Surrogate-model predictions

alpha-Al₂O₃, defect pair of C replacing Al and Co in an interstitial position | ML-estimated HSE06 | binding energy of the complex for C_Al⁺¹ + Coᵢ⁺¹ ⇌ (C_Al–Coᵢ)⁺² (positive if bound): 1.42 eV
monoclinic HfO₂, defect pair of N replacing O and an O monovacancy | estimated HSE06 | binding energy of the complex for N_O⁺⁵ + V_O⁺² ⇌ (N_O–V_O)⁺⁷ (positive if bound): -1.41 eV
2H-AlN, defect pair of Na replacing Al and a N interstitial | ML-HSE06 | binding energy of the complex for Na_Al⁻² + Nᵢ⁻¹ ⇌ (Na_Al–Nᵢ)⁻³ (positive if bound): -0.77 eV
wurtzite GaN, defect pair of As replacing N and Cl replacing N | surrogate HSE06 | binding energy of the complex for neutral defects (positive if bound): 0.15 eV
diamond cubic Si, defect pair of a substitutional O atom and a substitutional Pt atom | ML-estimated HSE06 | binding energy of the complex for O_Si⁺¹ + Pt_Si⁺¹ ⇌ (O_Si–Pt_Si)⁺² (positive if bound): 1.54 eV
4H-SiC, defect pair of Be replacing C and Ga replacing Si | estimated HSE06 | binding energy of the complex for EF at midgap (positive if bound): -0.14 eV
monoclinic Ga₂O₃, defect pair of I replacing O and Na replacing Ga | surrogate HSE06 | binding energy of the complex for I_O⁺¹ + Na_Ga⁻² ⇌ (I_O–Na_Ga)⁻¹ (positive if bound): 1.41 eV
monoclinic InGaZnO₄ (P2/m), defect pair of Sr replacing Zn and Ta replacing Ga, long-range-ordered alloy | surrogate HSE06 | binding energy of the complex for Sr_Zn⁰ + Ta_Ga⁺² ⇌ (Sr_Zn–Ta_Ga)⁺² (positive if bound): 0.14 eV
monoclinic HfZrO₄ (Pc), defect pair of Na replacing Zr and P replacing Hf, long-range-ordered alloy | ML-predicted HSE06 | binding energy of the complex for neutral defects (positive if bound): 4.73 eV
zinc-blende SiGe, defect pair of H in an interstitial position and a Si interstitial, long-range-ordered alloy | estimated HSE06 | binding energy of the complex for neutral defects (positive if bound): 2 eV
diamond-cubic Ge (Fd-3m), Mo on Ge's site next to a vacancy of Ge | surrogate HSE06 | binding energy of the complex for Mo_Ge⁰ + V_Ge⁻² ⇌ (Mo_Ge–V_Ge)⁻² (positive if bound): 2.3 eV
α-quartz SiO₂, defect pair of Zn replacing Si and Li in an interstitial position | ML-predicted HSE06 | binding energy of the complex for EF at the CBM (positive if bound): 0.78 eV